Surrogate-model predictions

ML-estimated HSE06 gives a Te dopant on a N site complexed with interstitial Ni in GaN (remark: shallow levels aren't counted) an E_c − ε(3+/2+) of 2.88 eV.